Calculated results with some random noise added

{"compound": "2H-aluminium nitride", "system": "complex of a N monovacancy and Al-site Zn", "method": "approximate HSE06", "transition level above valence band (0/-1) [eV]": 5.23}
{"compound": "carbon", "space_group": "Fd-3m", "system": "complex of O at a substitutional site and Mg at a substitutional site", "method": "approximate HSE06", "binding energy (positive if they attract) (between neutral defects) [eV]": 5.87}
{"compound": "germanium-I", "system": "complex of a H interstitial and a H interstitial", "method": "approximate HSE06", "binding energy (positive if they attract) (between neutral defects) [eV]": 2.46}
{"compound": "α-aluminum(III) oxide", "space_group": "R-3c", "system": "complex of O-site F and O-site C", "method": "approximate HSE06", "transition level above valence band (+2/+1) [eV]": 2.87}
{"compound": "4H-carborundum", "space_group": "P63mc", "system": "complex of C-site P and C-site Cl", "method": "approximate HSE06", "transition level above valence band (+3/+2) [eV]": 1.19}
{"compound": "alpha-gallium mononitride", "system": "complex of a Be interstitial and Ga-site Cd", "method": "approximate HSE06", "binding energy (positive if they attract) (between neutral defects) [eV]": 3.57}
{"compound": "periclase (magnesium monoxide)", "system": "complex of Mg-site Ga and Mg-site Ga", "method": "approximate HSE06", "binding energy (positive if they attract) (Ga_Mg(-1) + Ga_Mg(-1) → Ga_Mg–Ga_Mg(-2)) [eV]": -0.43}
{"compound": "quartz (silicon(IV) oxide)", "space_group": "P3221", "system": "complex of Si-site P and O-site F", "method": "approximate HSE06", "remark": "the host may rearrange around F_O(0)", "binding energy (positive if they attract) (between neutral defects) [eV]": 4.06}
{"compound": "rutile GeO2", "space_group": "P42/mnm", "system": "vacancy of Ge next to interstitial H", "method": "approximate HSE06", "remark": "v_Ge–H_i can rearrange into a lower defect; v_Ge(-4) may not be converged; v_Ge can rearrange into a lower defect", "binding energy (positive if they attract) (Fermi level at the conduction band's bottom) [eV]": 3.5}
{"compound": "HfO2", "space_group": "Pca21", "system": "Mg on Hf's site", "method": "approximate HSE06", "remark": "the host may rearrange around Mg_Hf(0)", "transition level above valence band (0/-2) [eV]": 1.13}
{"compound": "calcium difluoride", "space_group": "Fm-3m", "system": "complex of a H interstitial and interstitial F", "method": "approximate HSE06", "binding energy (positive if they attract) (F_i(-1) + H_i(+1) → F_i–H_i(0)) [eV]": 1.54}
{"compound": "hafnium zirconate", "space_group": "Pc", "system": "complex of Hf-site Mg and Zr-site La, an ordered alloy", "method": "approximate HSE06", "remark": "the host may rearrange around La_Zr–Mg_Hf(0); the host may rearrange around Mg_Hf(+1); a lower state of Mg_Hf(+1) may be missing", "binding energy (positive if they attract) (La_Zr(-1) + Mg_Hf(+1) → La_Zr–Mg_Hf(0)) [eV]": 1.23}
{"compound": "zinc-blende ZnSe", "system": "diffusion of Se-site Cl via Se vacancies, +3 charge state", "method": "approximate HSE06", "remark": "The guest and the vacancy have formal charges of one sign, so they may repel, and be kept together only by the definition", "migration barrier (in all three dimensions) [eV]": 1.53}
{"compound": "ceria (ceric oxide)", "space_group": "Fm-3m", "system": "complex of an O monovacancy and Ce-site Sc", "method": "approximate HSE06", "binding energy (positive if they attract) (Sc_Ce(0) + v_O(+2) → Sc_Ce–v_O(+2)) [eV]": 0.26}
{"compound": "rhombohedral lanthanum aluminium oxide", "system": "complex of an O monovacancy and Al-site Mg", "method": "approximate HSE06", "binding energy (positive if they attract) (Mg_Al(-1) + v_O(+1) → Mg_Al–v_O(0)) [eV]": 0.46}
{"compound": "hexagonal lanthanum sesquioxide", "space_group": "P-3m1", "system": "complex of La-site Sr and La-site Si", "method": "approximate HSE06", "binding energy (positive if they attract) (between neutral defects) [eV]": 4.3}
{"compound": "zinc-blende cadmium(II) telluride", "system": "diffusion of Cd-site Al via Cd vacancies, -1 charge state", "method": "approximate r²SCAN", "migration barrier (in all three dimensions) [eV]": 2.07}
{"compound": "h-BN", "space_group": "P63/mmc", "system": "C on B's site next to C on N's site", "method": "approximate HSE06", "binding energy (positive if they attract) (C_B(+1) + C_N(0) → C_B–C_N(+1)) [eV]": 1.4}
{"compound": "β-trisilicon tetranitride", "system": "complex of a N monovacancy and Si-site P", "method": "approximate HSE06", "remark": "P_Si–v_N can rearrange into a lower defect", "binding energy (positive if they attract) (P_Si(+1) + v_N(-1) → P_Si–v_N(0)) [eV]": 2.36}
{"compound": "zircon-type hafnium(IV) silicate", "system": "complex of a Si-on-Hf antisite and Si-site Al", "method": "approximate HSE06", "remark": "Al_Si–Si_Hf(+1) can rearrange into a lower defect; Al_Si–Si_Hf can rearrange into a lower defect; the host may rearrange around Al_Si–Si_Hf(+1)", "transition level above valence band (+1/0) [eV]": 0.68}
{"compound": "2H-tungsten(IV) selenide", "system": "complex of a W monovacancy and Se-site N", "method": "approximate HSE06", "remark": "N_Se–v_W(0) is lower with its parts further apart", "transition level above valence band (0/-1) [eV]": 0.35}
{"compound": "diamond-cubic elemental silicon", "system": "diffusion of Si-site S via Si vacancies, neutral", "method": "approximate HSE06", "remark": "By r2SCAN's final energies the form with 2 unpaired electrons is 0.03 eV lower, but its own barrier failed a test; By HSE06's final energies the form with 2 unpaired electrons is 0.12 eV lower, but its own barrier failed a test", "migration barrier (in all three dimensions) [eV]": 2.34}
{"compound": "InGaAs2", "space_group": "P-4m2", "system": "Cl migration by the interstitial mechanism, ordered zinc-blende, charge +1", "method": "approximate r²SCAN", "migration barrier (within the (0 0 1) plane) [eV]": 0.92}
{"compound": "zinc-blende ZnTe", "system": "Mn_i diffusion, +1 charge state, unpaired electrons: 4", "method": "approximate r²SCAN", "migration barrier (in all three dimensions) [eV]": 0.63}
{"compound": "cubic scandium sesquioxide", "space_group": "Ia-3", "system": "complex of an O monovacancy and Sc-site Al", "method": "approximate HSE06", "binding energy (positive if they attract) (Al_Sc(0) + v_O(+1) → Al_Sc–v_O(+1)) [eV]": 0.39}
{"compound": "indium gallium zinc oxide", "space_group": "P2/m", "system": "complex of a Zn monovacancy and In-site W, an ordered alloy", "method": "approximate HSE06", "remark": "W_In(+3) may not be converged", "binding energy (positive if they attract) (W_In(+3) + v_Zn(-1) → W_In–v_Zn(+2)) [eV]": 1.68}
{"compound": "monoclinic zirconium(IV) oxide", "space_group": "P21/c", "system": "complex of Zr-site Ge and Zr-site Al", "method": "approximate HSE06", "remark": "the host may rearrange around Al_Zr–Ge_Zr(+1)", "binding energy (positive if they attract) (Al_Zr(0) + Ge_Zr(+1) → Al_Zr–Ge_Zr(+1)) [eV]": 0.62}
{"compound": "wurtzite beryllium monoxide", "system": "P_i diffusion, +5 charge state", "method": "approximate r²SCAN", "remark": "In r2SCAN another form that isn't compact lies up to 0.1 eV below the one that the barrier counts from", "migration barrier (within the (0 0 1) plane) [eV]": 3.4}
{"compound": "2H-tungsten(IV) sulfide", "system": "H interstitial", "method": "approximate HSE06", "transition level above valence band (+1/0) [eV]": 0.99}
{"compound": "β-gallium sesquioxide", "space_group": "C2/m", "system": "complex of Ga-site Zn and Ga-site Ge", "method": "approximate HSE06", "binding energy (positive if they attract) (Ge_Ga(+1) + Zn_Ga(-1) → Ge_Ga–Zn_Ga(0)) [eV]": 0.21}
{"compound": "2H-MoS2", "space_group": "P63/mmc", "system": "N on S's site next to Ta on Mo's site", "method": "approximate HSE06", "binding energy (positive if they attract) (Fermi level at mid-gap) [eV]": -0.32}
{"compound": "rhombohedral lithium metatantalate", "system": "Zr_i diffusion, +4 charge state", "method": "approximate r²SCAN", "remark": "The r2SCAN search in the smaller supercell gave a path whose top lies 0.2 eV above this path's highest saddle in that same cell; In r2SCAN the search met a form with two or more host atoms on other elements' sites, 1.7 eV under the path's top", "migration barrier (in all three dimensions) [eV]": 4.21}